| formula | space group | theory | mean sound velocity v_m [km/s] |
|---|---|---|---|
| triclinic AgRh8In2 | #2 | ML-r2SCAN | 2.9 |